Surrogate-model predictions for possibly hypothetical materials (not simulated directly)

non-crystalline Ga–Ge–Sb–S (8 at.% Ga, 26 at.% Ge, 24 at.% Sb and 42 at.% S)
functional: ML-DFT-r2SCAN
remark: a learned potential made the glass
static k value: 21.5